Surrogate-model predictions

Crystal  Space group  System  Theory  Remark  Charge-state transition level (+4/+2) referenced to the VBM [eV]
monoclinic HfO₂  P2₁/c  O-site As complexed with Hf-site Ag  surrogate HSE  shallow levels aren't counted  1.59